Compound & Symmetry & Case & Method & Result \\
\hline
Ag3 O4 S1(0001) surface & P$\bar{3}$m1 & from the bulk band edges & ML-HSE06 & VBM depth below vacuum 6.14 eV \\
ErCo(CN)6 & P63/mmc & (10-13) surface & ML-r2SCAN & γ$_{surf}$ 0.88 J m-2 \\